Machine-learning estimates (not first-principles results)

| Formula | Method | Remark | Static dielectric constant |
|---|---|---|---|
| amorphous Si71Hf29 oxynitride with 49% N | ML-r²SCAN | a learned potential made the glass | 10.1 |
| amorphous Si69P19Y12 oxide | ML-r²SCAN | a learned potential made the glass | 5.00 |
| amorphous La56Al26Zr18 oxide | ML-r²SCAN | a learned potential made the glass | 21.4 |
| amorphous As17Sb21Se62 | ML-r²SCAN | a learned potential made the glass | 18.8 |
| amorphous W68Sr32 oxide | ML-r²SCAN | a learned potential made the glass | 10.0 |
| Zr-Ti-Hf-O glass (cation ratio Zr:Ti:Hf = 83:11:6) | ML-r²SCAN | a learned potential made the glass | 24.2 |
| amorphous Al86Hf11Si3 oxynitride with 8% N | ML-r²SCAN | a learned potential made the glass | 9.8 |
| amorphous Sn44Ge35Fe19Al2 oxide | ML-r²SCAN | a learned potential made the glass | 12.0 |